Output of a DFT surrogate for materials that may not exist:

Formula	Method	Remark	Material density [g/cm³]
amorphous Nb33Al31Si26Sc10 oxide	ML-r2SCAN+rVV10	a learned potential made the glass	3.47
amorphous As14Ga17Te69	ML-r2SCAN+rVV10	a learned potential made the glass	5.42